CdAs2O6 (C2/c) by ML-r²SCAN -> zero point energy 73.6 meV/atom
Ca2TiReO6 (P21/c) by ML-r²SCAN -> transverse sound speed 4.04 km/s
barium palladium aluminum silicide BaPdAlSi2 (I4mm) by ML-r²SCAN -> interband ε2 (0.75 eV) 51
MnBi21Sb4Rh10 (P21/m) by ML-r2SCAN+rVV10 -> width of hyperbolic range 0.000 eV
P12H10CuN2O6 (Cc) by ML-r2SCAN+rVV10 -> elastic constant (C33) 38 GPa
Er2CoCd3 (P63/mmc) by ML-r²SCAN -> volume 21.2 Å³ per atom
Ir3ZnS (P3121) by ML-r²SCAN -> resistivity times mean free path along worst axis 39.3 ×10⁻¹⁶ Ω m²
SrP6F2 (P-1) by ML-r2SCAN+rVV10 shifted to the HSE06 gap -> Abbe number 8.0